Within ML-r2SCAN meta-GGA, silicon tantalum magnesium oxynitride glass (Ta/(Si+Ta+Mg) = 0.19, Mg/(Si+Ta+Mg) = 0.16, N/(N+O) = 0.23) (remark: a learned potential made the glass) is found to have an estimated band gap including tail states of 2.81 eV.
a-(SiO₂)₀.₅₇₁(Al₂O₃)₀.₂₂₉(Sc₂O₃)₀.₂ was studied in ML-HSE06 hybrid DFT (remark: a learned potential made the glass), where its estimated band gap including tail states equals 5.56 eV.
Within ML-r2SCAN+D3, amorphous Ge18Sb82 (remark: a learned potential made the glass) is found to have an estimated bandgap energy with band tails omitted of 1.04 eV.
amorphous As46Sc36Ta18 oxide was studied in ML-HSE06 hybrid DFT (remark: a learned potential made the glass), where its estimated band gap including tail states equals 4.83 eV.
Within ML-HSE06 hybrid DFT, amorphous Si67Sc27Y6 oxide (remark: a learned potential made the glass) is found to have an estimated band gap including tail states of 5.70 eV.
amorphous Ga17Ge9Se74 was studied in ML-r2SCAN+D3 (remark: a learned potential made the glass), where its estimated bandgap energy with band tails omitted equals 1.46 eV.
Within ML-HSE06 hybrid DFT, a-(SiO₂)₀.₇₁₁(Y₂O₃)₀.₁₀₈(La₂O₃)₀.₀₉₆(MgO)₀.₀₈₄ (remark: a learned potential made the glass) is found to have an estimated band gap including tail states of 5.78 eV.
a-(Ga₂O₃)₀.₆₂(Y₂O₃)₀.₃₅(Sc₂O₃)₀.₀₃ was studied in ML-r2SCAN meta-GGA (remark: a learned potential made the glass), where its estimated band gap including tail states equals 3.60 eV.